Properties predicted by machine learning for known or invented materials (not first-principles results).

ML-r2SCAN+rVV10 with HSE06 band edges gives the Sc$_{2}$C(0001) (P$\bar{3}$m1)/SrN$_{6}$(001) (Fddd) contact (remark: this method failed a lab check) an electron barrier height of 1.0 eV.